Estimates, from a fitted model

# ML-estimated highest optical phonon frequency [cm⁻¹]; ML-estimated enthalpy of formation [eV/atom]; ML-estimated thermal conductivity [W/(m K)]
KAg3Ir2O6 (potassium silver iridium oxide) = 672, -0.74, 2.10
InH5CPO4F = 3103, -1.32, 1.28
CsTe2Br = 164, -0.88, 0.63
AlSi3Pt2 = 420, -0.61, 15.1
Cr0.87Y1.13Te3 (chromium yttrium telluride) = 231, -1.04, 1.15
Hg3SeS2 = 291, -0.23, 0.76
Cr2NiSe4 (chromium nickel selenide) = 277, -0.62, 1.79
H5B19S31 (C2/c) = 2053, -0.43, 5.9
Pb0.4Sn0.1Ge0.3In0.2Te = 144, -0.33, 0.52
Ba0.93Sr0.07MoO4 (barium strontium molybdenum oxide) = 895, -2.68, 3.24
AgNSn (R3m) = 660, 0.26, 3.40
Ba4ScSbO8 = 677, -3.03, 1.49
Sr13B6As12H8 = 2021, -0.79, 2.53
Rb3ZnH5 (rubidium zinc hydride) = 1330, -0.30, 1.62
CuTe2F = 260, -0.69, 5.7
RbAg(CN)2 = 2209, 0.04, 1.21
CaAlSiBr = 429, -1.02, 3.57
PrLi2Sb (praseodymium lithium antimonide) = 320, -0.76, 8.4
Mg2As1.3P0.7O7 = 1164, -2.44, 3.91
NaPbO2 (sodium lead oxide) = 477, -1.40, 2.44
Au0.4Kr0.6 (Fm-3m) = 188, 0.00, 2.91
KBi8Te3Se2 = 145, -0.27, 0.495
NaScH2CO5 = 2992, -2.14, 2.23
Hf4Tl2O9 (hafnium thallium oxide) = 754, -3.13, 2.39